Approximate values from a learned model.

Li2La2ScF10 [P-1]
functional: ML-HSE06
high-frequency relative permittivity: 2.66

PGa [Pm-3m], (111) surface
functional: ML-r²SCAN
work function: 4.84 eV

amorphous La₂O₃-WO₃ (molar ratio 37.9:62.1)
functional: ML-r2SCAN+rVV10
remark: a learned potential made the glass
dens.: 6.38 g/cc

V3PdAs [Cmcm], (130) surface
functional: ML-RPBE
H adsorption energy (RPBE): -0.75 eV

rhombohedral germanium [R-3m], dilute As impurity
functional: ML-r2SCAN+rVV10
heat of solution ΔH_sol from the pure element: 0.21 eV

amorphous HfO₂-SiO₂-Al₂O₃ (molar ratio 54.7:33.5:11.7)
functional: ML-r2SCAN with HSE06's shift
remark: a learned potential made the glass; this method failed a lab check
predicted optical band gap Eg from the Tauc plot: 5.87 eV

Zr₂Se(110)/AlAs(110) interface
functional: ML-r2SCAN+rVV10 with HSE06 band edges
remark: this method failed a lab check
electron barrier height: 0.74 eV

monoclinic Ti₄GaO₈ [Cm]
functional: ML-r2SCAN+U
predicted energy band gap: 0.55 eV

C2/c Cu6Sn5(110) on Pna21 ZnSiN2(010)
functional: ML-r2SCAN+rVV10
remark: this method failed a lab check
W_sep: 1.53 J m⁻²

cubic Ti₃Si₄W₉ [Pm-3n]
functional: ML-r²SCAN
remark: without LO-TO splitting
highest optical phonon frequency at Γ: 385 cm-1

amorphous HfO₂-Ta₂O₅ (molar ratio 94.7:5.3)
functional: ML-r2SCAN+rVV10
remark: a learned potential made the glass
tensile modulus: 147 GPa

KNbO₃/Sr₀.₅Pb₀.₅ZrO₃ interface, pseudomorphic on SrTiO₃(001)
functional: an ML model of a dielectric-dependent hybrid + spin-orbit coupling
remark: this method failed a lab check
valence-band offset (KNbO₃ minus Sr₀.₅Pb₀.₅ZrO₃): -1.09 eV

P63/mcm Zr5Ge3(10-10) on Fm-3m SnTe(110)
functional: ML-r2SCAN+rVV10 with HSE06 band edges
remark: this method failed a lab check
electron barrier height: 0.27 eV

Im-3m V(100) on P-3m1 MgBr2(0001)
functional: ML-r2SCAN+rVV10 with HSE06 band edges
remark: this method failed a lab check
electron barrier height: 0.52 eV

SiC(10−10) (4H type) with a Ru(0001) overlayer
functional: ML-r2SCAN+rVV10
remark: this method failed a lab check
W_sep: 3.65 J m⁻²

FeAs₂(101)/RuP₂(101) stack
functional: ML-r2SCAN+rVV10 with HSE06 band edges
valence-band offset (FeAs₂ minus RuP₂): -0.15 eV